Estimated by a model fitted to DFT

compound & system & theory & remark & location of ε(+1/0) above the valence band edge [eV] \\
\hline
silicon & extra Cr atom between lattice sites as a nearest neighbour of the As_Si substitutional defect & ML-predicted HSE06 & shallow levels aren't counted & 1.1 \\